Approximate values from a learned model for possibly hypothetical materials (not calculations).

Calculations on Ge on Sb's site in Sr3Ga3SbSi2O14 (space group P321) with ML-DD-RSH-CAM (remark: further charges may be stable) yield an acceptor ionization energy (0/−) of 2.85 eV.

With ML-HSE, we obtain for an interstitial hydrogen atom in tetragonal MgCl₂ (space group P4₂/mnm) (remark: further charges may be stable) an acceptor ionization energy (0/−) of 4.27 eV.

With ML-DD-RSH-CAM, we obtain for a substitutional lead impurity at the bismuth site in triclinic Bi₂S₆O₂₁ (space group P-1) (remark: further charges may be stable) an acceptor ionization energy (0/−) of 2.37 eV.

With ML-HSE, we obtain for a substitutional nitrogen impurity at the silicon site in orthorhombic CdSiAsSb (space group I2₁2₁2₁) (remark: further charges may be stable) an acceptor ionization energy (0/−) of 0.38 eV.

Calculations on a substitutional chlorine impurity at the oxygen site in tetragonal SrAu₂O₄ (space group I4₁/a) with ML-HSE (remark: further charges may be stable) yield an acceptor ionization energy (0/−) of 2.80 eV.

Calculations on a substitutional palladium impurity at the uranium site in double perovskite Sr₂CaUO₆ with ML-r2SCAN with HSE06 band edges (remark: further charges may be stable) yield an acceptor ionization energy (0/−) of 1.52 eV.

Calculations on a substitutional magnesium impurity at the gallium site in tetragonal GaAlP₂ (space group P-4m2) with ML-HSE (remark: further charges may be stable) yield an acceptor ionization energy (0/−) of 0.04 eV.

Calculations on a substitutional copper impurity at the cadmium site in orthorhombic CdBeSe₂ (space group Pna2₁) with ML-r2SCAN with HSE06 band edges (remark: further charges may be stable) yield an acceptor ionization energy (0/−) of 1.04 eV.